Estimated by a model fitted to DFT

crystal	case	theory	remark	result
ferroelectric orthorhombic HfO2	S_O substitution paired with a silicon atom occupying a hafnium site	surrogate HSE06	-	energy released by the reaction S_O(+2) + Si_Hf(0) → S_O–Si_Hf(+2) 2.17 eV
4H-SiC	vanadium at the Si position adjacent to Ga at the Si position	surrogate hybrid DFT (HSE06)	-	binding energy (positive if they attract) (Fermi level at the valence band's top) 0.39 eV
silicon	palladium replacing a silicon atom next to a Fe_i interstitial	ML-estimated HSE06	shallow levels aren't counted	0/-1 level relative to the VBM 0.95 eV